# Surrogate-model predictions for real and hypothetical materials

When the (100) surface of CoTi7O16 [P21/m] is calculated with ML-r2SCAN meta-GGA, the specific surface energy is 0.90 J/m2.